crystal & space group & theory & K0 [GPa] \\
\hline
monoclinic Al6C3S2 & C2/m & ML-r2SCAN & 112 \\
trigonal ScNiRh4In2 & P-3m1 & ML-r2SCAN & 168 \\
rhombohedral Au2GaSb & R3m & ML-r2SCAN & 86 \\
monoclinic ordered Cs0.5Li0.5SmAs4O12 & C2/c & ML-r2SCAN & 61 \\
AlHfNbO6 & I4 & ML-PBEsol & 167 \\
monoclinic ScTiBiTe2O2 & Cm & ML-r2SCAN & 45.2 \\
rhombohedral MnRu3Si4 & R3 & ML-PBEsol & 231 \\
orthorhombic BaAgNb3O9 & P2_12_12_1 & ML-r2SCAN & 113 \\
Zr3Si9Ag2SnSe9O12 & Pnma & ML-r2SCAN & 28.9 \\
Hf10Mg3Zn2Sn2C3N10 & P3 & ML-r2SCAN & 164 \\
Ge6Te3S2 & R-3m & ML-r²SCAN+rVV10 & 40.3 \\
monoclinic Pb7Bi4S13 & C2/m & ML-r²SCAN+rVV10 & 45.7 \\